Crystal & Space group & Theory & Compression modulus [GPa] \\
\hline
ScTa$_2$S$_6$ & C2/m & ML-r2SCAN+rVV10 & 43.1 \\
GeSbS & C2/m & ML-r2SCAN+rVV10 & 23.7 \\
TiCoAl & P-62m & ML-r2SCAN & 152 \\
Bi$_2$SnSe$_4$ & Cmcm & ML-r2SCAN+rVV10 & 42.5 \\
CaZn$_4$Se$_5$ & P2$_1$3 & ML-r2SCAN+rVV10 & 56 \\
V17AgTe12PtS4 & P4/nmm & ML-r2SCAN & 34.3 \\
Ta$_6$MnCr$_6$ & R-3m & ML-r2SCAN & 239 \\
Cs$_{19}$Ag$_5$Bi$_6$As$_2$ & C2/m & ML-r2SCAN+rVV10 & 13.3 \\
LaCu$_6$Tc$_2$Ge$_4$ & Pbam & ML-r2SCAN & 144 \\
VMnCoGa & F-43m & ML-r2SCAN & 144 \\
ordered Mg$_{0.4}$Cd$_{0.2}$Zn$_{0.4}$Se & Imm2 & ML-r2SCAN & 55 \\
Cs$_6$Ba$_2$Pd & P-3m1 & ML-r2SCAN+rVV10 & 8.0 \\